A fitted model's guesses for materials that may not exist (not calculations):

ML-r2SCAN run on crystalline RuZn–a-HfO2 interface, interfacial oxygen 2 nm⁻² (remark: a learned potential made the glass; this method failed a lab check) finished: EWF = 4.8 eV
ML-r2SCAN run on orthorhombic KSrTiRuO6 (space group Pmmm) finished: electron band mass = 0.6 m_0
ML-r2SCAN+D4 run on rhombohedral Fr7RbNp8S16 (space group R-3c) finished: εs = 14
ML-RPBE run on orthorhombic MnAs4S15 (010) (space group Pmna) finished: DFT (RPBE) adsorption energy for H* = 0.3 eV